Machine-learning estimates for known or invented materials (not calculations).

ML-r2SCAN predicts that Au₂IrZn₈ [Immm] has a solar-weighted absorptance of an optically thick sample of 33.4 %. ML-r2SCAN gives Cu₄Ga₃InY₂ [P4̄m2] a solar-weighted absorptance of an optically thick sample of 34.8 %. ML-r2SCAN+rVV10 gives RbNiPaTe3 [P21/m] a solar-weighted absorptance of an optically thick sample of 68.8 %. ML-r2SCAN+rVV10 predicts that AgBa₂GeSi₂ [Fmmm] has a solar-weighted absorptance of an optically thick sample of 58.6 %. ML-r2SCAN predicts that V₄Zn [I4/m] has a solar-weighted absorptance of an optically thick sample of 38.6 %. ML-r2SCAN predicts that Au₆Ca₆GeMgSi₄ [P2₁/m] has a solar-weighted absorptance of an optically thick sample of 48.5 %. ML-r2SCAN gives CrRhTaZn [Pmmm] a solar-weighted absorptance of an optically thick sample of 44.1 %. ML-r2SCAN gives IrLa₂Rh₂Si₂Th [I4/mmm] a solar-weighted absorptance of an optically thick sample of 48.2 %. ML-r2SCAN predicts that Ca₄Gd₂TiZn [P4/mmm] has a solar-weighted absorptance of an optically thick sample of 39.7 %. ML-r2SCAN predicts that In₅SnY [P4/mmm] has a solar-weighted absorptance of an optically thick sample of 22.0 %. ML-r2SCAN predicts that HfPdRh₂ [F4̄3m] has a solar-weighted absorptance of an optically thick sample of 38.6 %. ML-r2SCAN gives CoCuGaNi [F4̄3m] a solar-weighted absorptance of an optically thick sample of 36.0 %. ML-r2SCAN gives CaMgCu2Si2 [P-3m1] a solar-weighted absorptance of an optically thick sample of 46.4 %. ML-r2SCAN predicts that Hf₄Ir₃Pd [Pmna] has a solar-weighted absorptance of an optically thick sample of 42.4 %. ML-r2SCAN predicts that Ca₄Ho₃In [Pmm2] has a solar-weighted absorptance of an optically thick sample of 41.5 %. ML-r2SCAN gives LaCo6Sn4 [P-6m2] a solar-weighted absorptance of an optically thick sample of 44.9 %. ML-r2SCAN predicts that TiBi4Al3 [I4/mmm] has a solar-weighted absorptance of an optically thick sample of 36.1 %. ML-r2SCAN predicts that Ga₄Ir₂SrTi [R3̄m] has a solar-weighted absorptance of an optically thick sample of 45.0 %. ML-r2SCAN predicts that Bi₃Ho [Pm3̄m] has a solar-weighted absorptance of an optically thick sample of 26.1 %. ML-r2SCAN predicts that BaCu₂Ge₅Si₂Y₃ [P4/nmm] has a solar-weighted absorptance of an optically thick sample of 45.7 %. ML-r2SCAN predicts that Cu₃Zn₈Zr [R3m] has a solar-weighted absorptance of an optically thick sample of 34.7 %. ML-r2SCAN gives Al₂CuZn₆ [C2/m] a solar-weighted absorptance of an optically thick sample of 25.0 %. ML-r2SCAN predicts that AsInY₃ [Pm3̄m] has a solar-weighted absorptance of an optically thick sample of 51.8 %. ML-r2SCAN predicts that Hf₄MnNi₂ [R3̄m] has a solar-weighted absorptance of an optically thick sample of 44.0 %.